Values estimated by a neural network for real and hypothetical materials:

Hf$_3$Al$_2$C$_4$(10-10) surface (P6$_3$/mmc, #194) by ML-r2SCAN → H adsorption energy (r2SCAN) -0.97 eV
Pt$_2$Al$_3$Si(310) surface (Cmc2$_1$, #36) by ML-RPBE → energy of hydrogen adsorption with the revised Perdew–Burke–Ernzerhof (RPBE) functional -0.31 eV
ZrTiIr (Imma), (211) surface by an ML model of the study of adsorption in HSE06 (starting from r2SCAN's structures) → E$_{ads}$(F) from HSE06 -2.79 eV
NaAcN$_2$H$_2$(120) surface (Cm, #8) by an ML model of the study of adsorption in HSE06 (starting from r2SCAN+rVV10's structures) → E$_{ads}$(O) from HSE06 0.48 eV
PtSi$_2$(111) surface (Fm-3m, #225) by ML-r2SCAN → H adsorption energy (r2SCAN) -0.38 eV
Fe2Ir2Co (R-3m), (10-17) surface by ML-RPBE → CO adsorption energy (RPBE) -1.78 eV
Ti$_3$C$_2$(201) surface (P4/mbm, #127) by ML-RPBE → energy of nitrogen adsorption with the revised Perdew–Burke–Ernzerhof (RPBE) functional -2.59 eV
LiCuSi2B12 (P-1), (010) surface by an ML model of the study of adsorption in HSE06+D4 (starting from r2SCAN's structures) → adsorption energy ΔE_H calculated with HSE06+D4 -1.12 eV
Ta$_3$B$_2$(211) surface (P4/mbm, #127) by an ML model of the study of adsorption in HSE06 (starting from r2SCAN+rVV10's structures) → E$_{ads}$(S) from HSE06 -3.26 eV
YbPtCuAl(112) surface (Pnma, #62) by ML-r2SCAN → O adsorption energy (r2SCAN) -1.94 eV
AlHfO$_2$(BO$_3$) (Cc, #9), (110) surface by an ML model of the study of adsorption in HSE06+D4 (starting from r2SCAN's structures) → E$_{ads}$ of OH (HSE06+D4) 1.55 eV
Mg$_4$ZnSi$_2$GeRh$_2$(10-17) surface (R3, #146) by an ML model of the study of adsorption in HSE06+D4 (starting from r2SCAN's structures) → adsorption energy ΔE_Cl calculated with HSE06+D4 -2.07 eV
TmAuAl(11-20) surface (P-62m, #189) by ML-RPBE → energy of oxygen adsorption with the revised Perdew–Burke–Ernzerhof (RPBE) functional -2.53 eV
VSi(10-14) surface (R-3m, #166) by ML-RPBE → CO adsorption energy (RPBE) -1.40 eV
PdIn$_2$(110) surface (I4/mcm, #140) by ML-r2SCAN → CH$_3$ adsorption energy using the regularized-restored SCAN (r²SCAN) functional 0.91 eV
Cu$_2$MgGeTeS$_3$(010) surface (Cm, #8) by ML-RPBE → CO adsorption energy (RPBE) -0.63 eV